ML estimates for known or invented materials (not simulated directly):

At the ML-r2SCAN+rVV10 with HSE06 band edges level, the ZrS$_2$ (0001)/HfO$_2$ (011) (Pbca) interface shows a CBM of the film relative to the substrate of -3.91 eV.
At the ML-r2SCAN+rVV10 with HSE06 band edges level, the HoN (100)/FeGa$_3$ (111) interface, coincidence cell 2 (remark: 4f levels left out) shows a CBM of the film relative to the substrate of -0.46 eV.
According to ML-r2SCAN+rVV10 with HSE06 band edges, the Mg$_2$NF (001)/LaRhO$_3$ (100) interface, coincidence cell 2 has a CBM of the film relative to the substrate of 1.58 eV.
At the ML-r2SCAN+rVV10 with HSE06 band edges level, the NaLuS$_2$ (10$\bar{1}$4)/GaAs (100) interface, coincidence cell 4 shows a CBM of the film relative to the substrate of -0.15 eV.
According to ML-r2SCAN+rVV10 with HSE06 band edges, I41/amd ScVO4(101) on Fdd2 TiP2S6(100) has a CBM of the film relative to the substrate of 0.76 eV.
At the ML-r2SCAN+rVV10 with HSE06 band edges level, the SnO (001)/GeAsSe (001) interface shows a CBM of the film relative to the substrate of -0.50 eV.
At the ML-r2SCAN+rVV10 with HSE06 band edges level, the Ba$_3$SiO$_5$ (112)/La$_2$Hf$_2$O$_7$ (110) interface shows a CBM of the film relative to the substrate of 0.71 eV.
According to ML-r2SCAN+rVV10 with HSE06 band edges, the cubic GaN (110)/La$_2$Hf$_2$O$_7$ (110) interface has a CBM of the film relative to the substrate of -1.64 eV.
At the ML-r2SCAN+rVV10 with HSE06 band edges level, the GaP (110)/BaSe$_3$ (100) interface shows a CBM of the film relative to the substrate of 0.70 eV.
According to ML-r2SCAN+rVV10 with HSE06 band edges, the hexagonal BN (0001)/CuBS$_2$ (101) interface has a CBM of the film relative to the substrate of 0.95 eV.
According to ML-r2SCAN+rVV10 with HSE06 band edges, F-43m TiPtGe(110) on P-6m2 InSe(0001) has a CBM of the film relative to the substrate of 1.01 eV.
According to ML-r2SCAN+rVV10 with HSE06 band edges, the tetragonal HfO$_2$ (100)/Zn$_2$PN$_3$ (100) interface has a CBM of the film relative to the substrate of 0.45 eV.
According to ML-r2SCAN+rVV10 with HSE06 band edges, F-43m AlP(110) on P-4m2 Ga2AsP(112) [zincblende (110)] has a CBM of the film relative to the substrate of -0.47 eV.
At the ML-r2SCAN+rVV10 with HSE06 band edges level, Fm-3m CaO(100) on P63/mmc SrAgP(0001) shows a CBM of the film relative to the substrate of 0.74 eV.
At the ML-r2SCAN+rVV10 with HSE06 band edges level, Pna21 ZnCl2(110) on Fd-3m Si(110), fit 2 shows a CBM of the film relative to the substrate of 1.16 eV.
According to ML-r2SCAN+rVV10 with HSE06 band edges, the MoSe$_2$ (0001)/InSe (0001) (P$\bar{6}$m2) interface has a CBM of the film relative to the substrate of 0.65 eV.
At the ML-r2SCAN+rVV10 with HSE06 band edges level, the Bi$_2$GeTe$_4$ (0001)/NaYS$_2$ (10$\bar{1}$4) interface shows a CBM of the film relative to the substrate of -2.11 eV.
According to ML-r2SCAN+rVV10 with HSE06 band edges, Fm-3m Rb2O(110) on P-3m1 MgBe2N2(0001) has a CBM of the film relative to the substrate of -2.95 eV.
According to ML-r2SCAN+rVV10 with HSE06 band edges, F-43m TiNiSn(110) on Pm-3m RbAu(110) has a CBM of the film relative to the substrate of 0.47 eV.
According to ML-r2SCAN+rVV10 with HSE06 band edges, the CdCN$_2$ (11$\bar{2}$0)/AlAs (110) interface has a CBM of the film relative to the substrate of 0.28 eV.
At the ML-r2SCAN+rVV10 with HSE06 band edges level, the InGaSb$_2$ (100) [zincblende (110)]/SrCaGe (001) interface shows a CBM of the film relative to the substrate of -0.73 eV.
At the ML-r2SCAN+rVV10 with HSE06 band edges level, Fdd2 Ba3P4(010) on Pnma Sb2Se3(100) shows a CBM of the film relative to the substrate of 0.45 eV.
At the ML-r2SCAN+rVV10 with HSE06 band edges level, F-43m AlSb(110) on P63/mmc Sc2O2S(0001) shows a CBM of the film relative to the substrate of 0.30 eV.
At the ML-r2SCAN+rVV10 with HSE06 band edges level, P63mc CdS(10-10) on R-3m RbLuSe2(10-14) shows a CBM of the film relative to the substrate of -1.20 eV.